At the ML-r2SCAN+rVV10 level, HfOS (hafnium oxysulfide) in Pmm2 shows a formation energy from the elements of -2.83 eV per atom.